A fitted model's guesses for real and hypothetical materials

When Hg₃AgZr₄ [I4/mmm] is calculated with ML-HSE06, the predicted energy gap is 0.00 eV.
We ran ML-HSE06 on Sr2InCoO6 [P21/c] and found that its predicted energy gap is 1.16 eV.
We ran ML-HSE06 on ordered Mg₀.₄Hg₀.₆Se [I4̄m2] and found that its predicted energy gap is 0.94 eV.
When RuTiSbO₆ [P1̄] is calculated with ML-GW (G0W0@r²SCAN), the predicted energy gap is 1.02 eV.
When AgV₂Ti₂KO₆ [P3̄m1] is calculated with ML-HSE06, the predicted energy gap is 0.57 eV.
When ordered CaSn₀.₅Ge₀.₅S₂ [P2₁] is calculated with ML-HSE06, the predicted energy gap is 1.50 eV.
When ThCe₁₂Sb₂TeS₂₅ [Pmc2₁] is calculated with ML-HSE06, the predicted energy gap is 0.73 eV.
When lutetium pyrogermanate [C2/m] is calculated with ML-HSE06, the predicted energy gap is 5.74 eV.
When Zn4(PH2)(OH)2F5 [Pm] is calculated with ML-HSE06, the predicted energy gap is 4.97 eV.
We ran ML-HSE06 on Cs2K3Rb4Bi3Br18 [P-1] and found that its predicted energy gap is 3.93 eV.
When ordered KMg₀.₅Zn₀.₅AlF₆ [P2₁] is calculated with ML-HSE06, the predicted energy gap is 8.42 eV.
When Mg₄Ag₂Sr₉O₁₄ [C2/m] is calculated with ML-GW (G0W0@r²SCAN), the predicted energy gap is 4.19 eV.